the junction between BaxSr1−xZrO3 (x = 0.5) and LaLuO3 on a (001) PbTiO3 substrate was studied in an ML model of a dielectric-dependent hybrid + spin-orbit coupling (remark: this method failed a lab check), where its VBO (first layer − the second layer) equals -0.90 eV.
K0.5Na0.5Ta0.5Sb0.5O3/Sr0.5Ca0.5TiO3 on KNbO3(001) was studied in an ML model of a dielectric-dependent hybrid + spin-orbit coupling (remark: this method failed a lab check), where its VBO (first layer − the second layer) equals -0.71 eV.
the junction between BiAlxSc1−xO3 (x = 0.75) and SrxPb1−xTiO3 (x = 0.5) on a (001) YGaO3 substrate was studied in an ML model of a dielectric-dependent hybrid + spin-orbit coupling (remark: this method failed a lab check), where its VBO (first layer − the second layer) equals -0.43 eV.
the junction between β-(AlxGa1−x)2O3 (x = 0.625) and β-AlxIn1−xGaO3 (x = 0.75) on a (−201) β-Ga2O3 substrate was studied in an ML model of a dielectric-dependent hybrid + spin-orbit coupling (remark: this method failed a lab check), where its VBO (first layer − the second layer) equals -0.33 eV.
Within an ML model of a dielectric-dependent hybrid + spin-orbit coupling, the junction between LaInO3 and SrZrO3 on a (001) Ba0.5Pb0.5SnO3 substrate (remark: this method failed a lab check) is found to have a VBO (first layer − the second layer) of 0.63 eV.
the junction between KxNa1−xNbO3 (x = 0.5) and AgTaxNb1−xO3 (x = 0.25) on a (001) Sr0.5Pb0.5Hf0.5Sn0.5O3 substrate was studied in an ML model of a dielectric-dependent hybrid + spin-orbit coupling (remark: this method failed a lab check), where its VBO (first layer − the second layer) equals -0.36 eV.
Sr0.5Ca0.5ZrO3/Ba0.5Pb0.5ZrO3 on K0.5Na0.5Nb0.5Sb0.5O3(001) was studied in an ML model of a dielectric-dependent hybrid + spin-orbit coupling (remark: this method failed a lab check), where its VBO (first layer − the second layer) equals -1.08 eV.
Within an ML model of a dielectric-dependent hybrid + spin-orbit coupling, the junction between β-Ga2O3 and β-(AlxGa1−x)2O3 (x = 0.625) on a (010) β-Al1.25In0.25Ga0.5O3 substrate (remark: this method failed a lab check) is found to have a VBO (first layer − the second layer) of 0.07 eV.
Within an ML model of a dielectric-dependent hybrid + spin-orbit coupling, β-In0.25Ga1.75O3/β-Al1.25In0.25Ga0.5O3 on β-Al1.5In0.5O3(010) (remark: this method failed a lab check) is found to have a VBO (first layer − the second layer) of 0.12 eV.
β-Al1.5In0.5O3/β-Ga2O3 on β-Al0.5Ga1.5O3(−201) was studied in an ML model of a dielectric-dependent hybrid + spin-orbit coupling (remark: this method failed a lab check), where its VBO (first layer − the second layer) equals 0.00 eV.
SrHf0.75Ti0.25O3/Ba0.5Sr0.5Zr0.75Sn0.25O3 on La0.5Bi0.5In0.5Y0.5O3(001) was studied in an ML model of a dielectric-dependent hybrid + spin-orbit coupling (remark: this method failed a lab check), where its VBO (first layer − the second layer) equals 0.27 eV.
Within an ML model of a dielectric-dependent hybrid + spin-orbit coupling, the junction between KxNa1−xNbO3 (x = 0.5) and LaAlxY1−xO3 (x = 0.75) on a (001) KTa0.25Nb0.75O3 substrate (remark: this method failed a lab check) is found to have a VBO (first layer − the second layer) of 0.11 eV.
Within an ML model of a dielectric-dependent hybrid + spin-orbit coupling, the junction between KxAg1−xNbO3 (x = 0.5) and BaxPb1−xTiO3 (x = 0.5) on a (001) KTaO3 substrate (remark: this method failed a lab check) is found to have a VBO (first layer − the second layer) of -0.48 eV.
Within an ML model of a dielectric-dependent hybrid + spin-orbit coupling, the junction between β-Al0.5In0.25Ga1.25O3 and β-(AlxGa1−x)2O3 (x = 0.75) on a (001) β-Al0.5Ga1.5O3 substrate (remark: this method failed a lab check) is found to have a VBO (first layer − the second layer) of 0.39 eV.
Within an ML model of a dielectric-dependent hybrid + spin-orbit coupling, the junction between SrHfO3 and LaAlxLu1−xO3 (x = 0.5) on a (001) KSbO3 substrate (remark: this method failed a lab check) is found to have a VBO (first layer − the second layer) of -0.69 eV.
the junction between KNbO3 and BaxSr1−xGeO3 (x = 0.5) on a (001) CaTiO3 substrate was studied in an ML model of a dielectric-dependent hybrid + spin-orbit coupling (remark: this method failed a lab check), where its VBO (first layer − the second layer) equals -0.41 eV.
Within an ML model of a dielectric-dependent hybrid + spin-orbit coupling, the junction between KTaO3 and LaInO3 on a (001) YGa0.25Lu0.75O3 substrate (remark: this method failed a lab check) is found to have a VBO (first layer − the second layer) of -0.24 eV.
the junction between LaInO3 and CaSnO3 on a (001) KNbO3 substrate was studied in an ML model of a dielectric-dependent hybrid + spin-orbit coupling (remark: this method failed a lab check), where its VBO (first layer − the second layer) equals 1.00 eV.
the junction between KTaO3 and Sr0.5Ca0.5Sn0.25Ti0.75O3 on a (001) SrTiO3 substrate was studied in an ML model of a dielectric-dependent hybrid + spin-orbit coupling (remark: this method failed a lab check), where its VBO (first layer − the second layer) equals -0.16 eV.
Within an ML model of a dielectric-dependent hybrid + spin-orbit coupling, the junction between AgTaO3 and PbSnO3 on a (001) BaZr0.75Sn0.25O3 substrate (remark: this method failed a lab check) is found to have a VBO (first layer − the second layer) of 0.11 eV.
the junction between Ba0.5Pb0.5Sn0.75Ti0.25O3 and LaScO3 on a (001) PbZrO3 substrate was studied in an ML model of a dielectric-dependent hybrid + spin-orbit coupling (remark: this method failed a lab check), where its VBO (first layer − the second layer) equals 0.21 eV.
Within an ML model of a dielectric-dependent hybrid + spin-orbit coupling, β-Al1.25Ga0.75O3/β-Al0.75In0.25GaO3 on β-Al0.75In0.5Ga0.75O3(010) (remark: this method failed a lab check) is found to have a VBO (first layer − the second layer) of -0.07 eV.
KTaO3/Ba0.5Sr0.5TiO3 on BaTiO3(001) was studied in an ML model of a dielectric-dependent hybrid + spin-orbit coupling (remark: this method failed a lab check), where its VBO (first layer − the second layer) equals -0.41 eV.
Within an ML model of a dielectric-dependent hybrid + spin-orbit coupling, the junction between CdHfO3 and SrSnO3 on a (001) KNbO3 substrate (remark: this method failed a lab check) is found to have a VBO (first layer − the second layer) of 0.82 eV.